Neural-network predictions for materials that may not exist.

compound & space group & functional & result \\
\hline
Ba$_3$Pt$_4$Sn$_2$ & C2/m & ML-r2SCAN & bare plasma frequency ω$_{pl}$ 3.20 eV \\
Np$_2$Cr$_2$ReRuO$_{12}$ & P$\bar{4}$m2 & ML-r2SCAN & bare plasma frequency ω$_{pl}$ 0.92 eV \\
SrRh$_3$Si$_7$ & R$\bar{3}$c & ML-r2SCAN & bare plasma frequency ω$_{pl}$ 2.45 eV \\
VGaRu$_3$Rh$_3$ & I4/mmm & ML-r²SCAN, from the Fermi surface & mean plasma energy ħω_p 4.64 eV \\
Ba$_6$Cu$_2$In & Immm & ML-r2SCAN & bare plasma frequency ω$_{pl}$ 1.49 eV \\
KGa$_8$Bi$_2$ & Pm & ML-r2SCAN & bare plasma frequency ω$_{pl}$ 4.25 eV \\
CaCe$_3$Ga$_2$IrPt$_3$ & C2/m & ML-r2SCAN & intraband plasma energy at the r2SCAN level 1.94 eV \\
Co2Ir5Zn & P-6m2 & ML-r2SCAN & bare plasma frequency ω$_{pl}$ 4.21 eV \\